# Surrogate-model predictions (not first-principles results)

Formula; Symmetry; Theory; ΔHf [eV per atom]
ordered Ba3Mg0.5Zn11Cd1.5; P-42c, tetragonal; ML-r2SCAN; -0.19